Surrogate-model predictions

Ti6O (0001) [P-31c]/LaMg3 (111) [Fm-3m] by ML-predicted r2SCAN+rVV10 -> ideal work of separation (W_sep) 2.72 J/m2
P4/mbm Mo3B2(100) on I41/amd Mo2N(001) by ML-predicted r2SCAN+rVV10 -> ideal work of separation (W_sep) 5.07 J/m2
Pm-3m VTc(100) on Fm-3m VN(100) by ML-predicted r2SCAN+rVV10 -> ideal work of separation (W_sep) 5.7 J/m2
P-3m1 SrZn2P2(10-11) on Fm-3m CaS(100) by ML-predicted r2SCAN+rVV10 -> ideal work of separation (W_sep) 0.85 J/m2
NiSb (0001) [P63/mmc]/TaO2 (100) [P42/mnm] by ML-predicted r2SCAN+rVV10 -> ideal work of separation (W_sep) 1.59 J/m2
GaP (100) [F-43m]/NdSF (001) [P4/nmm] by ML-predicted r2SCAN+rVV10 -> ideal work of separation (W_sep) 1.02 J/m2
IrGe (101) [Pnma]/MgH2 (110) [P42/mnm] by ML-predicted r2SCAN+rVV10 (remark: this method failed a lab check: work of separation) -> ideal work of separation (W_sep) 1.4 J/m2
LiZn (100) [Fd-3m]/Pd2Si (10-10) [P-62m] by ML-predicted r2SCAN+rVV10 -> ideal work of separation (W_sep) 2.61 J/m2
LaRu2 (100) [Fd-3m]/ZrAl3 (001) [I4/mmm] by ML-predicted r2SCAN+rVV10 -> ideal work of separation (W_sep) 4.03 J/m2
P4/mmm MnIr(110) on F-43m LiAlSi(100) by ML-predicted r2SCAN+rVV10 (remark: this method failed a lab check: work of separation) -> ideal work of separation (W_sep) 3.37 J/m2
LaPd3 (100) [Pm-3m]/SrNbO3 (101) [Pnma] by ML-predicted r2SCAN+rVV10 -> ideal work of separation (W_sep) 2.78 J/m2
P6/mmm YB2(10-11) on R-3m PdCoO2(0001) by ML-predicted r2SCAN+rVV10 -> ideal work of separation (W_sep) 4.56 J/m2
Pbam Ti9Se2(010) on C2/m TaAs2(20-1) by ML-predicted r2SCAN+rVV10 -> ideal work of separation (W_sep) 2.39 J/m2
Sr (001)/PdSi (011) (MnP structure) stack by ML-predicted r2SCAN+rVV10 (remark: this method has passed no lab check, and failed one on pairs that react) -> separation work 2.12 J/m2
Pt (110) [Fm-3m]/BeSe (100) [F-43m] by ML-predicted r2SCAN+rVV10 (remark: this method failed a lab check: work of separation) -> ideal work of separation (W_sep) 2.27 J/m2
WC (10-11) [P-6m2]/K2Te (111) [Fm-3m] by ML-predicted r2SCAN+rVV10 (remark: this method failed a lab check: work of separation) -> ideal work of separation (W_sep) 0.63 J/m2